Machine-learning estimates, not calculations

Formula & Case & Functional & Hopping barrier for long-range diffusion [eV] \\
\hline
3C-SiC & Ta substituting Si and migrating via a Si vacancy, q = 0 & ML-estimated HSE06 & 5.29 \\